These calculated values have been blurred a little, so none is exact.

The predicted pairing energy (Mg_Si′′ + Ti_Si′ ⇌ (Mg_Si-Ti_Si)′′′, positive if bound) for Mg on Si's site next to Ti on Si's site in β-Si3N4 (P63/m) (remark: some electrons of Mg_Si–Ti_Si(-3) may be the host's own), using approximate r²SCAN, is about -1.3 eV.
Based on approximate PBE0, the charge-state transition level (3+/+) referenced to the VBM for a S–Ta defect pair (SO–TaHf) in monoclinic hafnium oxide (P21/c) (remark: a level of S_O–Ta_Hf may be missing) is estimated at 2.08 eV.
For a system consisting of B for Si in plane 1 (site 1, with 2 Ti and 3 Si as neighbours) at a contact of amorphous Ti0.50Si0.50 on Si, sample 13, the approximate r2SCAN (Ansatz, unrelaxed) segregation energy ΔE_seg vs. bulk is -0.53 eV.
Q: What is the approximate r²SCAN energy for Si-site substitution in the sixth atomic plane of Si with respect to the main interfacial site for Te_Ge or Te_Si at the Si0.5Ge0.5/Si(111) interface (1.95×10¹⁴ per cm²) (remark: the alloy is an ordered stand-in)? A: about 0.11 eV.
For a system consisting of a C–O defect pair (CSi–ON) in β-silicon nitride (remark: C_Si–O_N(-7) can rearrange into a lower defect; the host may rearrange around C_Si–O_N(-7); C_Si–O_N(-7) may not be converged; some electrons of C_Si–O_N(-7) may be the host's own; C_Si(-4) can rearrange into a lower defect; some electrons of C_Si(-4) may be the host's own; C_Si(-4) may not be converged; the host may rearrange around O_N(-3); some electrons of O_N(-3) may be the host's own), the approximate HSE pairing energy (C_Si′′′′ + O_N′′′ ⇌ (C_Si-O_N)′′′′′′′, positive if bound) is 0.11 eV.
Here the conduction band offset (InAs0.4375P0.5625 relative to In0.9375Al0.0625P) for In0.9375Al0.0625P/InAs0.4375P0.5625 on InP(110) is given by approximate HSE06 + SOC as -0.2 eV.
